{"compound": "Ba1 Fe2 Sr1", "space_group": "Amm2, #38", "method": "ML-r2SCAN meta-GGA", "formation energy [eV per atom]": 0.3}
{"compound": "O19 Pb4 Re6", "space_group": "I23, #197", "method": "ML-r²SCAN, quasi-harmonic to first order", "mean linear thermal expansion at 300 K by r2SCAN [10⁻⁶/K]": 6}
{"compound": "Al27.1Si15.3O30.5N27.1 glass", "method": "ML-r²SCAN with HSE06's shift", "remark": "a learned potential made the glass; this method failed a lab check", "estimated Tauc gap [eV]": 4.8}
{"compound": "junction between Mg0.4375Hg0.5625S and InP (substrate: GaAs(001))", "method": "ML-HSE06 + SOC", "remark": "this method failed a lab check", "hole barrier from the first layer into the second [eV]": -0.8}
{"compound": "Fe2 Mg3 Sn5 Te10", "space_group": "I4_1/a, #88", "method": "ML-r²SCAN+rVV10", "formation energy [eV per atom]": -0.4}
{"compound": "hexagonal GaS(0001) on rhombohedral BiI3(0001)", "method": "ML-r²SCAN+rVV10", "remark": "this method failed a lab check", "work of separation [J/m²]": 0.2}
{"compound": "C1 P1 Se2 Y4", "space_group": "P2/m, #10", "method": "ML-r2SCAN meta-GGA", "plasma frequency [eV]": 3.6}
{"compound": "N3 Sb2", "space_group": "Pnma, #62", "method": "ML-GGA-PBEsol", "formation energy [eV per atom]": 0.3}
{"compound": "Li3 Nd1 Sb2", "space_group": "P-3m1, #164", "method": "ML-r2SCAN meta-GGA", "bulk modulus [GPa]": 45}
{"compound": "B16 Hf1 W15", "space_group": "C2, #5", "method": "ML-r2SCAN meta-GGA", "estimated band gap [eV]": 0.0}
{"compound": "a-HfO2–YSn interface", "method": "ML-r2SCAN meta-GGA", "remark": "a learned potential made the glass", "unrelaxed work of separation [J/m²]": 2.5}
{"compound": "GaAs(001) contacted by BaSi", "method": "ML-r2SCAN meta-GGA", "interface energy [J/m²]": -0.7}
{"compound": "CuAlSnSe4", "space_group": "I-4", "system": "Cu vacancy, in the growth that favours it most", "method": "ML-r²SCAN+rVV10 with HSE06 band edges", "remark": "further charges may be stable", "formation energy with Fermi level in mid gap [eV]": 0.2}
{"compound": "BaRh2Ga9", "space_group": "P6/mmm", "method": "ML-r2SCAN meta-GGA", "formation energy [eV per atom]": -0.5}
{"compound": "K1 O6 Sb1 Te1", "space_group": "P312, #149", "system": "K/Te site exchange, charge: 0", "method": "ML-r2SCAN meta-GGA", "energy to exchange two nearby atoms [eV]": 7.5}
{"compound": "Ca17B16.5Ba12.4O54.1 glass", "method": "ML-r2SCAN meta-GGA", "remark": "a learned potential made the glass", "static dielectric constant": 12}
{"compound": "Mg39 O40 Pb1", "space_group": "P-1, #2", "method": "ML-r2SCAN meta-GGA", "hole mass [m_e]": 5}
{"compound": "Si2CuB", "space_group": "Immm", "system": "(130) surface", "method": "ML-r2SCAN meta-GGA", "adsorption energy of H2O by r2SCAN [eV]": -0.6}
{"compound": "(Si0.85Zr0.15)O2 glass", "method": "ML-r²SCAN+rVV10", "remark": "a learned potential made the glass", "Young's modulus [GPa]": 66}
{"compound": "Au2 La2 Sr1", "space_group": "P4/mbm, #127", "method": "ML-r2SCAN meta-GGA", "shear modulus [GPa]": 12}
{"compound": "Be1 Cd2 Ge1 S4", "space_group": "I-4, #82", "method": "ML-r2SCAN meta-GGA", "remark": "without LO-TO splitting", "highest zone-center phonon [cm⁻¹]": 466}
{"compound": "Pa2 S6 Sn1", "space_group": "C2/c, #15", "method": "ML-r²SCAN+rVV10", "hole mass [m_e]": 1.4}
{"compound": "(110) Cr1 Lu1 Sb2 surface", "space_group": "Pnma, #62", "method": "ML-r2SCAN meta-GGA", "surface energy [J/m²]": 0.9}
{"compound": "Co1 Ni1 Sc1", "space_group": "Cm, #8", "method": "ML-r2SCAN meta-GGA", "shear modulus [GPa]": 54}
{"compound": "Ga8 La2 Rh1", "space_group": "P4/mmm, #123", "method": "ML-r2SCAN meta-GGA", "bulk modulus [GPa]": 74}
{"compound": "Nb2GeTe4 in bilayer form", "method": "ML-r²SCAN+rVV10", "remark": "this method failed a lab check", "work of separation [J/m²]": 0.33}
{"compound": "Li4CaBi2", "space_group": "R-3m", "system": "Li vacancy", "method": "ML-HSE06 hybrid DFT", "remark": "further charges may be stable", "transition level above valence band (0/-1) [eV]": 0.0}
{"compound": "SrSnO3/Ba0.5Sr0.5Hf0.75Ti0.25O3 on KTaO3(001)", "method": "an ML model of a dielectric-dependent hybrid + SOC", "remark": "this method failed a lab check", "hole barrier from the first layer into the second [eV]": -0.5}
{"compound": "(101) Al3 In1 Se8 Zn2 surface", "space_group": "C2, #5", "method": "ML-r²SCAN+rVV10", "ionization energy [eV]": 6.0}
{"compound": "Si23.2Ta10.4O53.7N12.6 glass", "method": "ML-r2SCAN meta-GGA", "remark": "a learned potential made the glass", "static dielectric constant": 8}
{"compound": "junction between Bi0.5La0.5AlO3 and CaZrO3 (substrate: La0.5Bi0.5Al0.25Sc0.75O3(001))", "method": "an ML model of a dielectric-dependent hybrid + SOC", "remark": "this method failed a lab check", "hole barrier from the first layer into the second [eV]": 0.6}
{"compound": "rhombohedral Bi(0001)/rock-salt NiO(100)", "method": "ML-r²SCAN+rVV10 with HSE06 band edges", "remark": "this method failed a lab check", "electron barrier [eV]": 2.8}